Machine-learning estimates, not calculations

surrogate r2SCAN+rVV10 gives a LuMg(100)/HfSiS(001) stack a work of separation of 1.8 J/m².

surrogate r2SCAN+rVV10 gives Im-3m Nb(110) on F-43m BeTe(111)A (remark: this method failed a lab check: work of separation) a work of separation of 2.1 J/m².

surrogate r2SCAN+rVV10 predicts that a Ca(111)/V3Si(100) stack has a work of separation of 2.2 J/m².

surrogate r2SCAN+rVV10 gives a Pt2Ge(11-21)/TaO2(100) stack a work of separation of 1.4 J/m².

surrogate r2SCAN+rVV10 predicts that a W(110)/TiSi-terminated Ti5Si3(0001) stack (remark: this method has passed no lab check, and failed one on pairs that react) has a work of separation of 4.7 J/m².

surrogate r2SCAN+rVV10 predicts that I4/mcm W5Si3(101) on P4/mmm TiAl(101) has a work of separation of 4.2 J/m².

surrogate r2SCAN+rVV10 predicts that a PtSe2(0001)/SrNb2O6(011) stack (remark: this method failed a lab check: work of separation) has a work of separation of 0.3 J/m².

surrogate r2SCAN+rVV10 predicts that a FeB(210)/Tb(10-10) stack has a work of separation of 3.6 J/m².